These calculated values have been blurred a little, so none is exact

- orthorhombic HfO2 in Pca21, migration of the C interstitial, polar orthorhombic, charge state +4: approximate r2SCAN migration energy barrier along the [0 0 1] direction 0.68 eV